Machine-learning estimates, not calculations

Task: estimate the estimated r²SCAN+rVV10 result for BaMoO3(111) deposited on silica(101) [P41212] (remark: this method failed a lab check: work of separation).
Answer: W_sep 2.95 J m⁻²

Task: estimate the estimated r²SCAN+rVV10 result for YPt2(110) deposited on HoTl(110).
Answer: W_sep 3.11 J m⁻²